ML-r2SCAN gives SnZn4 (space group I4/m) an interband ε2 (0.75 eV) of 90. ML-r2SCAN gives ZrInZnGe2 (space group I-4m2, tetragonal) an interband ε2 (0.75 eV) of 38.2. ML-r2SCAN gives Zr2AgGe2 (space group P4/mbm, tetragonal) an interband ε2 (0.75 eV) of 27.1. ML-r2SCAN+rVV10 predicts that In2CZn2 (space group R-3m, rhombohedral) has an interband ε2 (0.75 eV) of 41.2. ML-r2SCAN gives UZrAs2 (space group R-3m, rhombohedral) an interband ε2 (0.75 eV) of 28.6. ML-r2SCAN predicts that Sr3Cu4Si4 (space group Immm, orthorhombic) has an interband ε2 (0.75 eV) of 29.9. ML-r2SCAN predicts that Ir6ZnAl5 (space group P-3m1) has an interband ε2 (0.75 eV) of 15.4. ML-r2SCAN predicts that NbRhIrGa (space group I-4m2, tetragonal) has an interband ε2 (0.75 eV) of 34.2. ML-r2SCAN predicts that Y2CuGa3 (space group P-1) has an interband ε2 (0.75 eV) of 38.1. ML-r2SCAN gives Bi3Au2Ga9 (space group Immm, orthorhombic) an interband ε2 (0.75 eV) of 90. ML-r2SCAN gives Cr2Ni3Rh2 (space group P1, triclinic) an interband ε2 (0.75 eV) of 91. ML-r2SCAN predicts that NbRuRhSi (space group I-4m2, tetragonal) has an interband ε2 (0.75 eV) of 32.0.